Surrogate-model predictions

Phosphorus hopping between interstitial positions in zinc-blende ZnSe (+1 charge state) was studied in ML-predicted r2SCAN meta-GGA, where its migration barrier equals 0.72 eV.
Within ML-predicted HSE06 hybrid DFT, I on O's site next to Si on Ga's site in beta-Ga2O3 (C2/m) is found to have a pair binding energy ($\mathrm{I_{O}}^{+3}$ + $\mathrm{Si_{Ga}}^{+1}$ -> ($\mathrm{I_{O}}$-$\mathrm{Si_{Ga}}$)$^{+4}$, isolated defects minus complex) of -1.33 eV.
Within surrogate HSE06 hybrid DFT, the tin-carbon pair (SnAl–CAl) in α-Al$_{2}$O$_{3}$ is found to have a pair binding energy (neutral defects, isolated defects minus complex) of 2.26 eV.
Ca on Ga's site next to interstitial N in wurtzite GaN (P63mc) was studied in ML-predicted HSE06 hybrid DFT, where its pair binding energy ($\mathrm{Ca_{Ga}}^{0}$ + $\mathrm{N_{i}}^{+2}$ -> ($\mathrm{Ca_{Ga}}$-$\mathrm{N_{i}}$)$^{+2}$, isolated defects minus complex) equals 1.92 eV.
Te on O's site next to W on Be's site in wurtzite BeO (P63mc) was studied in estimated HSE06 hybrid DFT (remark: shallow levels aren't counted), where its (-2/-1) charge transition level above the VBM equals 7.95 eV.
Within ML-HSE06 hybrid DFT, the fluorine-boron pair ($\mathrm{F_{i}}$–$\mathrm{B_{Ge}}$) in Ge-I is found to have a pair binding energy ($\mathrm{B_{Ge}}^{-1}$ + $\mathrm{F_{i}}^{-1}$ -> ($\mathrm{B_{Ge}}$-$\mathrm{F_{i}}$)$^{-2}$, isolated defects minus complex) of -0.2 eV.
P on Si's site next to interstitial Cu in α-quartz SiO2 (P3221) was studied in ML-HSE06 hybrid DFT (remark: shallow levels aren't counted), where its (0/+2) charge transition level above the VBM equals 3.85 eV.
Zn on In's site next to a vacancy of In in bixbyite In2O3 (Ia-3) was studied in ML-estimated HSE06 hybrid DFT (remark: shallow levels aren't counted), where its (+1/+2) charge transition level above the VBM equals 0.48 eV.
Within surrogate HSE06 hybrid DFT, the copper-oxygen pair ($\mathrm{Cu_{i}}$–$\mathrm{O_{S}}$) in 2H-MoS$_{2}$ (remark: shallow levels aren't counted) is found to have a donor ionization energy (0/+1) of 0.29 eV.
Within ML-estimated HSE06 hybrid DFT, indium hopping between interstitial positions in garnet Al$_{5}$Y$_{3}$O$_{12}$ (+3 charge state) is found to have a migration barrier of 1.01 eV.
Within surrogate HSE06 hybrid DFT, tellurium hopping between interstitial positions in wurtzite AlN (+2 charge state) is found to have a migration barrier of 1.53 eV.
Within ML-HSE06 hybrid DFT, the lithium-cobalt pair ($\mathrm{Li_{i}}$–$\mathrm{Co_{i}}$) in diamond cubic Si (Fd-3m, No. 227) is found to have a pair binding energy (neutral defects, isolated defects minus complex) of 0.27 eV.
The hydrogen-carbon pair ($\mathrm{H_{i}}$–$\mathrm{C_{i}}$) in tetragonal rutile SnO$_{2}$ was studied in ML-HSE06 hybrid DFT (remark: shallow levels aren't counted), where its (+1/+3) charge transition level above the VBM equals 1.89 eV.
The tantalum-chlorine pair (TaSi–ClN) in Si$_{2}$N$_{2}$O (Cmc2$_{1}$, No. 36) was studied in ML-HSE06 hybrid DFT, where its pair binding energy (neutral defects, isolated defects minus complex) equals 1.15 eV.
Within estimated HSE06 hybrid DFT, the tantalum-chlorine pair (TaSi–ClC) in 4H-SiC (remark: shallow levels aren't counted) is found to have a (+1/+2) charge transition level above the VBM of 2.12 eV.
Within ML-estimated HSE06 hybrid DFT, the phosphorus-iron pair (PMg–FeMg) in rock-salt MgO (remark: shallow levels aren't counted) is found to have a (-2/-1) charge transition level above the VBM of 6.07 eV.
Te on P's site next to Y on In's site in zinc-blende InP (F-43m) was studied in ML-HSE06 hybrid DFT, where its pair binding energy (neutral defects, isolated defects minus complex) equals 0.02 eV.
Interstitial Co next to interstitial Cr in HfO2 (Pca21) was studied in estimated HSE06 hybrid DFT (remark: shallow levels aren't counted), where its donor ionization energy (0/+1) equals 1.71 eV.
Within estimated HSE06 hybrid DFT, the hydrogen-tantalum pair ($\mathrm{H_{i}}$–$\mathrm{Ta_{La}}$) in rhombohedral perovskite AlLaO$_{3}$ is found to have a pair binding energy ($\mathrm{Ta_{La}}^{+2}$ + $\mathrm{H_{i}}^{+1}$ -> ($\mathrm{Ta_{La}}$-$\mathrm{H_{i}}$)$^{+3}$, isolated defects minus complex) of 0.28 eV.
Within ML-estimated HSE06 hybrid DFT, the indium-scandium pair ($\mathrm{In_{i}}$–$\mathrm{Sc_{Zn}}$) in ZnGaInO$_{4}$ (P2/m, No. 10) (ordered alloy) (remark: shallow levels aren't counted) is found to have a (+2/+4) charge transition level above the VBM of 2.08 eV.
The bromine-arsenic pair (BrO–AsO) in B4 ZnO was studied in ML-HSE06 hybrid DFT (remark: shallow levels aren't counted), where its (+1/+2) charge transition level above the VBM equals 0.62 eV.
Within estimated HSE06 hybrid DFT, Ga on Zr's site next to W on Zr's site in monoclinic ZrO2 (P21/c) is found to have a pair binding energy ($\mathrm{Ga_{Zr}}^{-1}$ + $\mathrm{W_{Zr}}^{+1}$ -> ($\mathrm{Ga_{Zr}}$-$\mathrm{W_{Zr}}$)$^{0}$, isolated defects minus complex) of 0.42 eV.
Within ML-predicted HSE06 hybrid DFT, the chlorine-bromine pair (ClO–BrO) in zircon-type HfSiO$_{4}$ is found to have a pair binding energy (p-type limit, E$_{F}$ = E$_{v}$, isolated defects minus complex) of -0.38 eV.
The niobium-gallium pair (NbCa–GaF) in alpha-CaF$_{2}$ was studied in ML-HSE06 hybrid DFT, where its pair binding energy (neutral defects, isolated defects minus complex) equals 3.94 eV.
Within ML-HSE06 hybrid DFT, the oxygen-lanthanum pair (OAs–LaGa) in ZB GaAs is found to have a pair binding energy ($\mathrm{La_{Ga}}^{0}$ + $\mathrm{O_{As}}^{-1}$ -> ($\mathrm{La_{Ga}}$-$\mathrm{O_{As}}$)$^{-1}$, isolated defects minus complex) of 1.24 eV.
Ruthenium hopping between interstitial positions in ordered zinc-blende In$_{0.5}$Ga$_{0.5}$As (neutral) was studied in ML-HSE06 hybrid DFT, where its migration barrier equals 0.74 eV.
Within ML-estimated HSE06 hybrid DFT, the zinc-tantalum pair (ZnZr–TaHf) in ordered Hf$_{0.5}$Zr$_{0.5}$O$_{2}$ (Pc, No. 7) (ordered alloy) is found to have a pair binding energy (neutral defects, isolated defects minus complex) of 4.04 eV.
Within surrogate HSE06 hybrid DFT, the vacancy-titanium pair (VO–TiLa) in hexagonal La$_{2}$O$_{3}$ (remark: shallow levels aren't counted) is found to have a (+1/+2) charge transition level above the VBM of 3.88 eV.
Arsenic hopping between interstitial positions in rutile TiO$_{2}$ (-1 charge state) was studied in estimated r2SCAN meta-GGA, where its migration barrier equals 1.02 eV.
Within ML-estimated HSE06 hybrid DFT, the chlorine-lithium pair ($\mathrm{Cl_{i}}$–$\mathrm{Li_{Sc}}$) in cubic Sc$_{2}$O$_{3}$ (Ia-3, No. 206) (remark: shallow levels aren't counted) is found to have a (+1/+2) charge transition level above the VBM of 0.26 eV.
Within surrogate HSE06 hybrid DFT, the yttrium-aluminum pair (YSn–AlSn) in α-SnO is found to have a pair binding energy (E$_{F}$ = E$_{v}$ + E$_{g}$/2, isolated defects minus complex) of 0.33 eV.
The zirconium-calcium pair (ZrW–CaW) in 2H-WSe$_{2}$ was studied in ML-estimated HSE06 hybrid DFT, where its pair binding energy (n-type limit, E$_{F}$ = E$_{c}$, isolated defects minus complex) equals -1.48 eV.